# Output of a DFT surrogate for materials that may not exist (not calculations)

Task: estimate the ML-r2SCAN+rVV10 result for Tl6CdBr8 in Fm-3m (temperature: 300).
Answer: mean lattice thermal conductivity with one isotope of each element at 300 K by the Boltzmann equation in r2SCAN 0.36 W/(m K)

Task: estimate the ML-r2SCAN result for GaMg on amorphous ZrO2 (remark: a learned potential made the glass; this method failed a lab check).
Answer: effective work function 3.56 eV

Q: What does ML-BEEF-vdW, on RPBE's structures give for the (10-12) surface of Hf3N2H in P-3m1?
A: The adsorption energy of O by BEEF-vdW is -2.56 eV.

Q: What does ML-r2SCAN+rVV10 give for Al₀.₅₃Mg₀.₂₄Si₀.₂₃O₁.₅ glass (remark: a learned potential made the glass)?
A: The Young's modulus is 120 GPa.